Formula	Symmetry	Method	Absorption threshold for vertical transitions at α = 1 μm⁻¹ [eV]
RbGa3Ag3I10	C2/m	ML-r²SCAN+rVV10 shifted to the HSE06 gap	2.46
S10Cl10F2Sb6O6	P21/c	ML-r²SCAN+rVV10 shifted to the HSE06 gap	2.29
KTlI<sub>2</sub>	P-42m, no. 111	ML-r²SCAN+rVV10 shifted to the HSE06 gap	3.50
KSrAsS<sub>2</sub>O<sub>2</sub>	R-3m, no. 166	ML-r²SCAN+rVV10 shifted to the HSE06 gap	4.46